1. In2Au4Si3Sb (P-4m2): ML-r2SCAN lowest plasmon energy ħω_pl 13.3 eV
2. Hf6Ag2In (Immm): ML-r2SCAN lowest plasmon energy ħω_pl 14.3 eV
3. CaNiPdSi2 (I-4m2): ML-r2SCAN lowest plasmon energy ħω_pl 15.8 eV
4. Sm5Th3Sb8 (R-3m): ML-r2SCAN+rVV10 lowest plasmon energy ħω_pl 12.2 eV
5. V2Sc3Si2 (R3m): ML-r2SCAN lowest plasmon energy ħω_pl 16.3 eV
6. CaGeBi (Cmcm): ML-r2SCAN+rVV10 lowest plasmon energy ħω_pl 13.4 eV
7. Sc3CrMn4 (Pmmm): ML-r2SCAN lowest plasmon energy ħω_pl 13.5 eV
8. Ba2Pd3InGe4 (P-4m2): ML-r2SCAN lowest plasmon energy ħω_pl 12.3 eV
9. Ag6RhIr (Pm-3): ML-r2SCAN lowest plasmon energy ħω_pl 13.2 eV
10. Y8IrP3Se4 (R-3m): ML-r2SCAN lowest plasmon energy ħω_pl 16.1 eV
11. TaNb5In2 (P-4m2): ML-r2SCAN lowest plasmon energy ħω_pl 18.5 eV
12. Ba2CaGa4Sb3 (P-4m2): ML-r2SCAN+rVV10 lowest plasmon energy ħω_pl 11.7 eV
13. Hf3Nb3Al4V2C4 (P3m1): ML-r2SCAN lowest plasmon energy ħω_pl 18.9 eV
14. La6Al27Ge6Pt4 (P4/mmm): ML-r2SCAN lowest plasmon energy ħω_pl 14.7 eV
15. CaHfCu3 (Cmcm): ML-r2SCAN lowest plasmon energy ħω_pl 12.6 eV
16. Sc2Zn6La3 (P-62m): ML-r2SCAN lowest plasmon energy ħω_pl 12.3 eV
17. Ca2LaAu2 (P4/mbm): ML-r2SCAN lowest plasmon energy ħω_pl 9.6 eV
18. NiPtSn4 (P2/m): ML-r2SCAN+rVV10 lowest plasmon energy ħω_pl 15.1 eV
19. La2Au4InSi3 (P-4m2): ML-r2SCAN lowest plasmon energy ħω_pl 13.2 eV
20. Ca2InBiZn (Pmmn): ML-r2SCAN+rVV10 lowest plasmon energy ħω_pl 11.7 eV
21. Sc8GaSiNi3 (Amm2): ML-r2SCAN lowest plasmon energy ħω_pl 14.1 eV
22. Y6Cu4Si6Rh3Au (P-6m2): ML-r2SCAN lowest plasmon energy ħω_pl 15.3 eV
23. Sc3GaSb3Rh2 (Cmm2): ML-r2SCAN lowest plasmon energy ħω_pl 16.1 eV
24. SrPtAl9 (P6_3/mmc): ML-r2SCAN lowest plasmon energy ħω_pl 14.9 eV
25. SmAgPd2 (Pnma): ML-r2SCAN lowest plasmon energy ħω_pl 9.8 eV
26. SrMgY2As (I-4m2): ML-r2SCAN lowest plasmon energy ħω_pl 11.6 eV
27. Ba2AgHf4Ge3 (P-4m2): ML-r2SCAN lowest plasmon energy ħω_pl 12.6 eV
28. ScZr4C4 (I4/m): ML-r2SCAN lowest plasmon energy ħω_pl 17.7 eV
29. YAuGe3 (I4mm): ML-r2SCAN lowest plasmon energy ħω_pl 14.8 eV
30. Y4Ir3Sb (R-3m): ML-r2SCAN lowest plasmon energy ħω_pl 12.9 eV
31. Hf2Pd3 (R-3): ML-r2SCAN lowest plasmon energy ħω_pl 11.8 eV
32. SrCa4Mg (P4/mmm): ML-r2SCAN lowest plasmon energy ħω_pl 7.2 eV